- Bi2Sr3O6 (space group C2/m): ML-PBE0 predicted energy gap 3.73 eV
- Ba$_{2}$NiTe$_{4}$O$_{10}$Cl$_{2}$ (space group P$\bar{1}$): ML-GW (G0W0@r²SCAN) predicted energy gap 4.37 eV
- AgC$_{2}$ (space group R$\bar{3}$): ML-HSE06+D3 predicted energy gap 0.13 eV
- lead(II) sulfate (PbSO$_{4}$) (space group Cmcm): ML-HSE06 predicted energy gap 5.48 eV
- W(BO3)2 (space group C2/m): ML-GW (G0W0@r²SCAN) predicted energy gap 4.06 eV
- Ba2VN3 (space group Cmce): ML-G0W0 with spin-orbit coupling predicted energy gap 2.59 eV
- Ti$_{2}$Ir$_{2}$Sn (space group P4/mbm): ML-HSE06 predicted energy gap 0.00 eV
- lanthanum oxyorthosilicate (La$_{2}$SiO$_{5}$) (space group C2/c): ML-G0W0 with spin-orbit coupling predicted energy gap 7.02 eV
- Na$_{4}$CaSn$_{2}$Te$_{6}$ (space group C2): ML-HSE06 predicted energy gap 1.75 eV
- Ba$_{3}$EuGa$_{2}$Bi$_{2}$Sb$_{2}$ (space group P2$_{1}$/m): ML-HSE06 predicted energy gap 0.00 eV
- LiPtSbS$_{2}$ (space group Pca2$_{1}$): an ML model of an optimally tuned hybrid with spin-orbit coupling predicted energy gap 1.17 eV
- C$_{3}$H$_{6}$N$_{7}$NaO$_{2}$ (space group C2/c): ML-HSE06 predicted energy gap 5.56 eV
- Mg5NiN4 (space group Pmmn): ML-HSE06 predicted energy gap 1.56 eV
- ZnRh$_{3}$S$_{4}$Br$_{5}$ (space group P2): ML-HSE06 predicted energy gap 1.72 eV
- Nd2U3O12 (space group Ia-3d): ML-PBE0 (remark: 4f levels left out) predicted energy gap 4.60 eV
- NaFeAl$_{4}$O$_{8}$ (space group P2/m): ML-HSE06 predicted energy gap 3.68 eV
- Co2Ni2Ir2Pt2O15 (space group P1): ML-HSE06 predicted energy gap 0.34 eV
- Sr$_{3}$CoRu$_{2}$O$_{9}$ (space group P$\bar{3}$m1): ML-HSE06 predicted energy gap 1.80 eV
- Al$_{2}$GeO$_{5}$ (space group Cc): ML-G0W0 with spin-orbit coupling predicted energy gap 7.27 eV
- KPbIO6 (space group P6322): ML-HSE06 predicted energy gap 3.12 eV
- Li$_{2}$VF$_{6}$ (space group C2/m): ML-HSE06 predicted energy gap 3.25 eV
- Sc$_{3}$Ga$_{4}$S$_{4}$ (space group P312): ML-HSE06 predicted energy gap 0.00 eV
- magnesium dititanate (MgTi$_{2}$O$_{5}$) (space group Cmcm): ML-HSE06 predicted energy gap 4.55 eV
- TiBi$_{4}$ (space group P4/mcc): ML-HSE06 predicted energy gap 0.00 eV
- RbLiZn3O4 (space group Cm): ML-HSE06 predicted energy gap 3.27 eV
- Si$_{4}$H$_{11}$C$_{5}$N$_{5}$O$_{2}$ (space group P2$_{1}$/c): ML-HSE06 predicted energy gap 5.96 eV
- Ni$_{6}$OsRu$_{2}$Rh$_{10}$C$_{6}$ (space group P3m1): ML-HSE06 predicted energy gap 0.00 eV
- magnesium metaborate (MgB$_{2}$O$_{4}$) (space group P4$_{1}$22): ML-HSE06 predicted energy gap 7.93 eV
- Au2GeO3 (space group P212121): ML-HSE06 predicted energy gap 1.51 eV
- Rb$_{3}$Al$_{2}$Cu$_{3}$As$_{2}$P$_{2}$ (space group I$\bar{4}$2d): ML-G0W0 with spin-orbit coupling predicted energy gap 1.55 eV
- BaAlIrB$_{2}$ (space group I$\bar{4}$m2): ML-HSE06 predicted energy gap 0.00 eV
- La$_{6}$Ga$_{21}$Ag$_{2}$Rh (space group I4/mmm): ML-HSE06 predicted energy gap 0.00 eV